Machine-learning estimates for known or invented materials.

Y6Au5Ga in R-3m, No. 166; ML-r²SCAN; G-modulus: 31.2 GPa